Formula, Symmetry, System, Theory, Result
Be3GeS5, C2221, -, ML-r2SCAN meta-GGA, mean κ_lat at 300 K with no phonon–isotope scattering (r2SCAN phonon BTE) 20.6 W/m·K
Rb9Na6In2Sb3P4, P21/c, for T = 300 K, ML-r²SCAN+rVV10, lattice thermal conductivity without isotope scattering 0.45 W/m·K
V2Fe12P13O50, Cc, -, ML-r2SCAN meta-GGA, mean κ_lat at 300 K with no phonon–isotope scattering (r2SCAN phonon BTE) 2.58 W/m·K
Ca6CdSnS8, Fddd, -, ML-r2SCAN meta-GGA, mean κ_lat at 300 K with no phonon–isotope scattering (r2SCAN phonon BTE) 3.14 W/m·K
BaBi2Se4, Pnma, at 300 K, ML-r²SCAN+rVV10, lattice thermal conductivity without isotope scattering 0.98 W/m·K
Sb2B3N3TeI, P321, -, ML-r²SCAN+rVV10, mean κ_lat at 300 K with no phonon–isotope scattering (r2SCAN phonon BTE) 15.1 W/m·K
ZnGa2Te4, I-4, temperature: 300, ML-r²SCAN+rVV10, mean κ_lat at 300 K with no phonon–isotope scattering (r2SCAN phonon BTE) 5.9 W/m·K
Ba3IrO6, P21/c, for T = 300 K, ML-r2SCAN meta-GGA, lattice thermal conductivity without isotope scattering 1.14 W/m·K
MgV2CoSn4P2O20, C2/c, for T = 300 K, ML-r²SCAN+U, lattice thermal conductivity without isotope scattering 4.6 W/m·K
GeAs4S8, F-43m, for T = 300 K, ML-r2SCAN meta-GGA, lattice thermal conductivity without isotope scattering 1.30 W/m·K
NaBSbO4F, P-4b2, for T = 300 K, ML-r2SCAN meta-GGA, lattice thermal conductivity without isotope scattering 3.6 W/m·K
ZnAl2TeSe3, P1, for T = 300 K, ML-r²SCAN+rVV10, lattice thermal conductivity without isotope scattering 8.6 W/m·K